Machine-learning estimates, not calculations

At the ML-estimated HSE06 level, In on Si's site next to Sc on Si's site in Si2N2O in Cmc21 shows a binding energy (positive if they attract) (between neutral defects) of 0.43 eV.